# A fitted model's guesses for real and hypothetical materials (not first-principles results)

ML-r2SCAN+rVV10 shifted to the HSE06 gap gives Cs2TiBr6 [R-3] a birefringence at 589 nm of 0.0247. ML-r2SCAN gives ReRhF6 [P-1] a universal anisotropy index of 5.9. ML-r2SCAN+rVV10 predicts that tetragonal platinum(II) sulfide (101) on a hexagonal molybdenum diselenide (0001) substrate has an interface dipole of 0.67 eV. ML-r2SCAN gives ScMgNiIr [F-43m] a mean sound speed of 2.73 km/s. ML-r2SCAN gives Sc10Fe5Pb9 [P-3m1] an elastic constant (C13) of 38 GPa. ML-r2SCAN+U predicts that Sr3MoO7 [Pmn21] has a distance to the next valence band of its spin of 0.000 eV. ML-r2SCAN predicts that Mn2NiIr [P2/m] has a magnetisation of 0.003 T. ML-r2SCAN gives ordered In0.25Al1.75O3 [P-1] (temperature: 300 K) an isochoric heat capacity of 2.83 MJ/(m³ K). ML-r2SCAN gives Cs6SrCu2Ag3O12 [P-1] (temperature: 300 K) a median lifetime (heat carriers) of 8.3 ps. ML-r2SCAN+U and HSE06 gives AgCrF4 [P21/c] a highest polar longitudinal frequency of 655 cm-1. ML-r2SCAN+rVV10 predicts that NaHoTe2 [R-3m] has a zero point energy of 19.6 meV/atom. ML-r2SCAN gives ordered CsTa0.5Nb0.5O3 [Amm2] a cohesive energy of 6.03 eV/atom. ML-r2SCAN gives K2PaUO6 [P4/mmm] a hole density of states mass of 39 m_e. ML-r2SCAN gives Ag5NbO5 [C2/c] an electron Frohlich coupling of 1.56. ML-r2SCAN+rVV10 gives non-crystalline bismuth zirconium oxide (Zr/(Bi+Zr) = 0.07) (remark: a learned potential made the glass) a mean coordination of the cations of 5.01. ML-r2SCAN gives Ta2Hf3C4 [I-4m2] a cohesive energy with spin-orbit coupling of 7.65 eV/atom. ML-r2SCAN gives Mg6Zn2In7Ga16 [I4/mmm] an elastic constant (C13) of 43 GPa. ML-r2SCAN predicts that YSc3C2Te2 [P3m1] has a formation energy with spin-orbit coupling of -1.04 eV/atom. ML-r2SCAN+U predicts that hexagonal K2MnF6 has an isochoric specific heat at 298 K of 0.767 J/(g K). ML-r2SCAN+rVV10 predicts that tetragonal tellurium dioxide (101) on an orthorhombic CaNb2O4(010) substrate has an interface dipole of 1.56 eV. ML-r2SCAN gives LaGeSb [Pnma] a bulk over shear modulus of 1.57. ML-r2SCAN gives Sc6Ge2PIn3 [I4/mmm] a states at Fermi level of 0.494 per eV per atom. ML-r2SCAN gives Ra4PdTi2O10 [Cmce] a highest longitudinal phonon frequency at gamma of 786 cm-1. ML-r2SCAN gives Pd2Rh4MgSn [P4/mmm] a hydrostatic bulk modulus of 189 GPa. ML-r2SCAN+rVV10 shifted to the HSE06 gap predicts that ordered Ba0.8Sr0.2Br2 [I4/m] has a refractive index at 589 nm of 1.85. ML-r2SCAN+rVV10 predicts that La2YHfAs4 [P2/m] has an interband ε2 (1 eV) of 1.49. ML-r2SCAN gives Mg8SiTeSeS8 [P212121] an electron polaron binding of 46 meV. ML-r2SCAN with HSE06 band edges predicts that P on Si's site in Cu2MgSiTeSe3 [Cm] (in the growth that favours it most) (remark: further charges may be stable) has a formation energy with Fermi level at valence band top (charge -1) of 3.26 eV. ML-r2SCAN+rVV10 gives Ga2HfBr6 [P-31m] an estimated least direct gap of 2.38 eV. ML-r2SCAN predicts that Cs3Be2F8 [R-3m] has a colour CIELAB (L*) of 29.5. ML-r2SCAN+rVV10 predicts that Sr2SiBiP [Pmmn] has an interband ε2 (3 eV) of 9.6. ML-r2SCAN gives Mg3Si5As6 [R3] (temperature: 300 K) a median free path (heat carriers) of 152 nm.